Estimated by a model fitted to DFT

crystal & space group & system & method & binding energy (positive if they attract) (Ni_Hf(-2) + Se_O(+2) → Ni_Hf–Se_O(0)) [eV] \\
\hline
polar orthorhombic HfO2 & Pca21 & nearest-neighbor pair of Se replacing an O atom and Ni in place of one Hf atom & surrogate HSE06 & 2.53 \\